Estimates for ideal, clean interfaces

Crystal & Functional & Remark & Result \\
\hline
cubic Ag (100)/cubic RuAl (110) stack & surrogate r2SCAN+rVV10 & - & work per unit area to separate the interface into two free surfaces 2.9 J m-2 \\
hexagonal Pd$_2$Si (11-21)/cubic LaPt$_2$ (111) stack & surrogate r2SCAN+rVV10 & - & work per unit area to separate the interface into two free surfaces 3.1 J m-2 \\
Fm-3m K2SiF6(110) on Pnma PrScO3(100) & surrogate r2SCAN+rVV10 & - & work per unit area to separate the interface into two free surfaces 0.8 J m-2 \\
P6/mmm NbAu2(10-10) on P-3m1 SrMg2N2(0001) & surrogate r2SCAN+rVV10 & this method failed a lab check: work of separation & work per unit area to separate the interface into two free surfaces 2.7 J m-2 \\
Pb (111)/MgTiO$_3$ (0001) stack & surrogate r2SCAN+rVV10 & this method failed a lab check: a work of adhesion's change between two substrates & reversible work per unit area to separate the interface into two free surfaces 0.5 J m-2 \\
cubic Ni (111)/tetragonal Zr$_5$Te$_4$ (110) stack & surrogate r2SCAN+rVV10 & - & work per unit area to separate the interface into two free surfaces 2.2 J m-2 \\
tetragonal TiAlN$_2$ (001) [rock salt (100)]/monoclinic CuAl (001) stack & surrogate r2SCAN+rVV10 & - & work per unit area to separate the interface into two free surfaces 3.1 J m-2 \\
cubic ScB$_{12}$ (111)/hexagonal Mg (0001) stack & surrogate r2SCAN+rVV10 & - & work per unit area to separate the interface into two free surfaces 4.2 J m-2 \\
Fm-3m Ir2P(110) on I4/mmm WSi2(110) & surrogate r2SCAN+rVV10 & - & work per unit area to separate the interface into two free surfaces 4.3 J m-2 \\
hexagonal Ti (10-11)/cubic LaB$_6$ (111) stack & surrogate r2SCAN+rVV10 & - & work per unit area to separate the interface into two free surfaces 3.9 J m-2 \\
hexagonal SrIn$_2$P$_2$ (0001)/tetragonal SrWO$_4$ (101) stack & surrogate r2SCAN+rVV10 & - & work per unit area to separate the interface into two free surfaces 0.6 J m-2 \\
rhombohedral MoB$_2$ (10-14)/hexagonal MgTe (11-20) stack & surrogate r2SCAN+rVV10 & this method failed a lab check: work of separation & work per unit area to separate the interface into two free surfaces 1.1 J m-2 \\